Estimated by a model fitted to DFT

| crystal | method | remark | work of separation [J m⁻²] |
|---|---|---|---|
| rock salt-structured KCl(001) with a Be(0001) overlayer | surrogate r²SCAN+rVV10 | this method failed a lab check: a work of adhesion's change between two substrates | 0.31 |
| hexagonal Mo₂GaC(0001)/antifluorite Na₂O(110) stack | surrogate r²SCAN+rVV10 | this method failed a lab check: work of separation | 1.8 |
| Fm-3m Ca(100) on Pa-3 FeS2(100) | surrogate r²SCAN+rVV10 | this method failed a lab check: work of separation | 3.77 |
| Pm-3m HoRh(111) on P63/mcm Zr5Al3C(0001) | surrogate r²SCAN+rVV10 | - | 3.95 |
| body-centered cubic K(110)/orthorhombic Ni₂Si(100) stack | surrogate r²SCAN+rVV10 | - | 1.39 |
| hexagonal Nb₄AlC₃(0001)/tetragonal MoO₂(101) stack | surrogate r²SCAN+rVV10 | - | 3.68 |
| palmierite-type Ba₃V₂O₈(0001)/hexagonal MoS₂(0001) stack | surrogate r²SCAN+rVV10 | - | 0.3 |
| tetragonal Pd₄S(100)/tetragonal CdZnTe₂(100) [zincblende (110)] stack | surrogate r²SCAN+rVV10 | this method failed a lab check: work of separation | 1.63 |
| ilmenite-structured MgTiO₃(10−14) with a Sc(0001) overlayer | surrogate r²SCAN+rVV10 | this method failed a lab check: a work of adhesion's change between two substrates | 2.17 |
| hexagonal Zr(10-10)/NaCl-type GdSb(100) stack | surrogate r²SCAN+rVV10 | - | 2.61 |
| P6/mmm YSi2(11-20) on R-3c Al2O3(11-23) | surrogate r²SCAN+rVV10 | this method failed a lab check: work of separation | 1.31 |
| FeB-type TiB(001)/tetragonal Ir₃Si(110) stack | surrogate r²SCAN+rVV10 | - | 5.91 |